monoclinic SrSbO₃ (P2₁/c, #14) / ML-DFT (PBEsol) / modulus of rigidity 59 GPa